Estimates, from a fitted model

# ML-estimated bandgap [eV]; ML-estimated melting point [K]
S8Nb0.6Mo2.4 (space group C2/m, monoclinic) is 1.2, 1094
KMo3Br3Cl4 is 2.8, 646
ZnInSbTe is 1.0, 1081
Rb3LiTiSe4 is 2.4, 1024
Al0.9Ga0.1P is 2.5, 2109
Cs2In2Cl5.95Br0.05 is 2.8, 714
KCd4Ga5S12 is 2.9, 1238
Mg2Si0.11Ge0.89 is 0.70, 1338
RbCaSbO4 is 4.1, 1656
Cs19H19Hg7Se19C4O4 is 2.2, 616
CeFe0.9Zn0.1O4 is 1.8, 1699
Ba3GaSb3 (space group Pnma, orthorhombic) is 0.65, 1350
CrFeCuSe4 is 0.27, 1044
CeVCoO4 is 1.4, 1840
Na2Co4Y4O11 is 2.3, 1792
CaBiO2(NO3) is 3.2, 1030